{"compound": "amorphous Si79Eu14Co7 oxynitride with 60% N", "method": "ML-r2SCAN+rVV10", "remark": "a learned potential made the glass", "ρ [g cm⁻³]": 3.46}
{"compound": "melt-quenched amorphous 71ZrO2-22.6La2O3-6.5Al2O3 (mol%)", "method": "ML-r2SCAN+rVV10", "remark": "a learned potential made the glass", "ρ [g cm⁻³]": 5.59}
{"compound": "melt-quenched amorphous Ge23Sb53Nb24", "method": "ML-r2SCAN+rVV10", "remark": "a learned potential made the glass", "ρ [g cm⁻³]": 6.51}
{"compound": "melt-quenched amorphous Ta0.62Al0.32Y0.06O1.339N0.521", "method": "ML-r2SCAN+rVV10", "remark": "a learned potential made the glass", "ρ [g cm⁻³]": 7.18}
{"compound": "melt-quenched amorphous Ta0.84Pb0.16O2.031N0.153", "method": "ML-r2SCAN+rVV10", "remark": "a learned potential made the glass", "ρ [g cm⁻³]": 7.90}
{"compound": "amorphous Zr81Si19 oxynitride with 22% N", "method": "ML-r2SCAN+rVV10", "remark": "a learned potential made the glass", "ρ [g cm⁻³]": 5.04}
{"compound": "amorphous Hf61Sn39 oxide", "method": "ML-r2SCAN+rVV10", "remark": "a learned potential made the glass", "ρ [g cm⁻³]": 8.30}
{"compound": "melt-quenched amorphous 39.9P2O5-60.1SiO2 (mol%)", "method": "ML-r2SCAN+rVV10", "remark": "a learned potential made the glass", "ρ [g cm⁻³]": 2.42}
{"compound": "melt-quenched amorphous Zr0.78Hf0.22O1.687N0.209", "method": "ML-r2SCAN+rVV10", "remark": "a learned potential made the glass", "ρ [g cm⁻³]": 6.45}
{"compound": "melt-quenched amorphous Hf0.94Sn0.06O0.8N0.8", "method": "ML-r2SCAN+rVV10", "remark": "a learned potential made the glass", "ρ [g cm⁻³]": 9.94}
{"compound": "melt-quenched amorphous Al0.87La0.13O0.947N0.368", "method": "ML-r2SCAN+rVV10", "remark": "a learned potential made the glass", "ρ [g cm⁻³]": 3.71}
{"compound": "melt-quenched amorphous 60SnO2-40GeO2 (mol%)", "method": "ML-r2SCAN+rVV10", "remark": "a learned potential made the glass", "ρ [g cm⁻³]": 5.64}
{"compound": "amorphous Fe64B27Zr9", "method": "ML-DFT (r2SCAN)", "remark": "a learned potential made the glass", "ρ [g cm⁻³]": 7.10}
{"compound": "amorphous Si71Y20Sr9 oxide", "method": "ML-r2SCAN+rVV10", "remark": "a learned potential made the glass", "ρ [g cm⁻³]": 3.13}
{"compound": "melt-quenched amorphous 61Ga2O3-39In2O3 (mol%)", "method": "ML-r2SCAN+rVV10", "remark": "a learned potential made the glass", "ρ [g cm⁻³]": 5.96}
{"compound": "melt-quenched amorphous Ge32Sb6Se46Te16", "method": "ML-r2SCAN+rVV10", "remark": "a learned potential made the glass", "ρ [g cm⁻³]": 4.75}
{"compound": "melt-quenched amorphous Bi53Te11Se36", "method": "ML-r2SCAN+rVV10", "remark": "a learned potential made the glass", "ρ [g cm⁻³]": 7.00}
{"compound": "amorphous Si64W21Mg8B7 oxynitride with 16% N", "method": "ML-r2SCAN+rVV10", "remark": "a learned potential made the glass", "ρ [g cm⁻³]": 3.59}
{"compound": "melt-quenched amorphous 67SiO2-33ZnO (mol%)", "method": "ML-r2SCAN+rVV10", "remark": "a learned potential made the glass", "ρ [g cm⁻³]": 2.98}
{"compound": "amorphous In48Sn34Mg18 oxide", "method": "ML-r2SCAN+rVV10", "remark": "a learned potential made the glass", "ρ [g cm⁻³]": 6.31}
{"compound": "melt-quenched amorphous Ge23Te41Se36", "method": "ML-r2SCAN+rVV10", "remark": "a learned potential made the glass", "ρ [g cm⁻³]": 4.86}
{"compound": "melt-quenched amorphous 49.1Al2O3-39.6La2O3-11.3CaO (mol%)", "method": "ML-r2SCAN+rVV10", "remark": "a learned potential made the glass", "ρ [g cm⁻³]": 4.69}
{"compound": "melt-quenched amorphous 33.3Nb2O5-55.1TiO2-11.6Ta2O5 (mol%)", "method": "ML-r2SCAN+rVV10", "remark": "a learned potential made the glass", "ρ [g cm⁻³]": 4.79}
{"compound": "melt-quenched amorphous 65.2ZnO-26.1SiO2-8.7Al2O3 (mol%)", "method": "ML-r2SCAN+rVV10", "remark": "a learned potential made the glass", "ρ [g cm⁻³]": 4.17}
{"compound": "melt-quenched amorphous 80TeO2-20PbO (mol%)", "method": "ML-r2SCAN+rVV10", "remark": "a learned potential made the glass", "ρ [g cm⁻³]": 6.15}
{"compound": "a-Co52P21Ta27", "method": "ML-DFT (r2SCAN)", "remark": "a learned potential made the glass", "ρ [g cm⁻³]": 11.35}
{"compound": "a-Co68Fe11Nb14Ta7", "method": "ML-DFT (r2SCAN)", "remark": "a learned potential made the glass", "ρ [g cm⁻³]": 9.62}
{"compound": "amorphous Na79Al21 oxide", "method": "ML-r2SCAN+rVV10", "remark": "a learned potential made the glass", "ρ [g cm⁻³]": 2.80}
{"compound": "melt-quenched amorphous Zr0.65Y0.35O0.875N0.633", "method": "ML-r2SCAN+rVV10", "remark": "a learned potential made the glass", "ρ [g cm⁻³]": 5.36}
{"compound": "amorphous W79Sc21 oxide", "method": "ML-r2SCAN+rVV10", "remark": "a learned potential made the glass", "ρ [g cm⁻³]": 5.27}
{"compound": "melt-quenched amorphous 48.1B2O3-28.1ZnO-23.7SiO2 (mol%)", "method": "ML-r2SCAN+rVV10", "remark": "a learned potential made the glass", "ρ [g cm⁻³]": 2.53}
{"compound": "melt-quenched amorphous 45.9TeO2-44.8ZnO-9.3Al2O3 (mol%)", "method": "ML-r2SCAN+rVV10", "remark": "a learned potential made the glass", "ρ [g cm⁻³]": 5.20}